{"formula": "rhombohedral Ni3Pd3S8", "sg": "R-3m, #166", "xc": "ML-DFT (r2SCAN)", "ħω_p (max) [eV]": 2.9}
{"formula": "monoclinic Mg8NiGe2", "sg": "C2/m, #12", "xc": "ML-DFT (r2SCAN)", "universal elastic anisotropy (A_U)": 0.9}
{"formula": "orthorhombic TlHoSe2", "sg": "Amm2, #38", "xc": "ML-r2SCAN+rVV10", "remark": "4f levels left out", "first-order pressure coefficient of the electronic gap [meV/GPa]": -65}
{"formula": "Ca2HfV5Sn2O19", "sg": "Cm", "xc": "ML-r2SCAN+U+rVV10 and HSE06", "highest shear-mode piezoelectric charge coefficient [pC/N]": 10}
{"formula": "tetragonal HgCuSe2", "sg": "I-42d, #122", "xc": "ML-r2SCAN+rVV10", "Pugh's ductility index (B/G)": 5.4}
{"formula": "trigonal CoRhBi2", "sg": "P-3m1, #164", "xc": "ML-DFT (r2SCAN)", "reflectivity for light of wavelength 550 nm [%]": 55}
{"formula": "orthorhombic Ge14H18O4", "sg": "Fmm2, #42", "xc": "ML-r2SCAN+rVV10 shifted to the HSE06 gap", "refractive index at 589 nm": 2.3}
{"formula": "CoCrRuO6", "sg": "P42nm", "xc": "ML-r2SCAN+U", "D(E_F) [per eV per atom]": 0.11}